{"compound": "TcCCl7", "space_group": "No. 14", "method": "ML-HSE06", "estimated smallest direct band-gap energy E_g,dir [eV]": 2.43}
{"compound": "SrY2SiSe4", "space_group": "No. 23", "method": "ML-r²SCAN", "estimated smallest direct band-gap energy E_g,dir [eV]": 0.83}